Surrogate-model predictions

Bi(0001)/PdSe(100) stack
functional: ML-r²SCAN+rVV10
remark: this method failed a lab check: work of separation
separation work: 0.79 J/m²

Pm-3m ThRh3(111) on Fddd TiSi2(010)
functional: ML-r²SCAN+rVV10
separation work: 4 J/m²

ZnGa2O4(110)/tetragonal HfO2(001) stack
functional: ML-r²SCAN+rVV10
separation work: 1.57 J/m²

WB(001)/NaScO2(0001) stack
functional: ML-r²SCAN+rVV10
remark: this method failed a lab check: work of separation
separation work: 0.67 J/m²

ScSi(001)/FePt(101) stack
functional: ML-r²SCAN+rVV10
separation work: 3.05 J/m²

hexagonal C(0001)/TiGe2(010) stack
functional: ML-r²SCAN+rVV10
separation work: 0.35 J/m²

NbAs(001)/ZrGe2(010) stack
functional: ML-r²SCAN+rVV10
separation work: 4.4 J/m²

Pb(111)/Cs(110) stack
functional: ML-r²SCAN+rVV10
separation work: 0.56 J/m²

Zn(10-10)/As2Te3(100) stack
functional: ML-r²SCAN+rVV10
remark: this method failed a lab check: work of separation
separation work: 0.36 J/m²

R-3m PdCoO2(01-15) on P63/mcm Y5Si3(0001)
functional: ML-r²SCAN+rVV10
separation work: 3.99 J/m²

Cu2O(110)/InGaAs2(112) [zincblende (110)] stack
functional: ML-r²SCAN+rVV10
separation work: 1.35 J/m²

CaMg2N2(10-11)/triclinic HfZrO4(101) [baddeleyite (-101)] stack
functional: ML-r²SCAN+rVV10
separation work: 1.72 J/m²

Mg2SiO4(010)/Rb2Se(110) stack
functional: ML-r²SCAN+rVV10
separation work: 0.9 J/m²

BaAgP(0001)/Pr2O2Te(103) stack
functional: ML-r²SCAN+rVV10
separation work: 0.5 J/m²

CuInSe2(101)/ErNiSb(110) stack
functional: ML-r²SCAN+rVV10
separation work: 1.42 J/m²

RuO2(110) (rutile type)/V(110) interface
functional: ML-r²SCAN+rVV10
remark: this method has passed no lab check, and failed one on pairs that react
ideal work of separation (W_sep): 5.86 J/m²

PdSb2(100)/SnO2(110) stack
functional: ML-r²SCAN+rVV10
remark: this method failed a lab check: work of separation
separation work: 1.14 J/m²

PrCd(111)/PaAs2(001) stack
functional: ML-r²SCAN+rVV10
separation work: 1.8 J/m²

TbMg(110)/VTc(111) stack
functional: ML-r²SCAN+rVV10
separation work: 3.21 J/m²

InGaSb2(001) [zincblende (100)]/Li2PdO2(011) stack
functional: ML-r²SCAN+rVV10
separation work: 0.51 J/m²

WC(10-11)/Co2MnSi(110) stack
functional: ML-r²SCAN+rVV10
separation work: 4.1 J/m²

Au(100)/LaAsTe(001) stack
functional: ML-r²SCAN+rVV10
remark: this method failed a lab check: work of separation
separation work: 1.46 J/m²

ZrPtGe(001)/TlErS2(0001) stack
functional: ML-r²SCAN+rVV10
remark: this method failed a lab check: work of separation
separation work: 1.13 J/m²

NiS(11-20)/Ta2C(01-11) stack
functional: ML-r²SCAN+rVV10
separation work: 3.12 J/m²

Na(110)/VN(100) stack
functional: ML-r²SCAN+rVV10
separation work: 0.72 J/m²

NbSe2(0001)/ZrSi(001) stack
functional: ML-r²SCAN+rVV10
separation work: 1.44 J/m²

VB2(10-12)/Mo3Si(111) stack
functional: ML-r²SCAN+rVV10
separation work: 4.95 J/m²

P4/mmm FeNi(001) on Pnma TiSi(210)
functional: ML-r²SCAN+rVV10
separation work: 4.19 J/m²

Pnnm CrB4(001) on Im-3m Na(110)
functional: ML-r²SCAN+rVV10
separation work: 1.63 J/m²

ZrRh3(111)/Li2Te(111) stack
functional: ML-r²SCAN+rVV10
remark: this method failed a lab check: work of separation
separation work: 1.21 J/m²

Mo2N(001)/Fe(100) stack
functional: ML-r²SCAN+rVV10
separation work: 3.56 J/m²

Cu(110)/Cs2Se3(110) stack
functional: ML-r²SCAN+rVV10
remark: this method failed a lab check: work of separation
separation work: 1.06 J/m²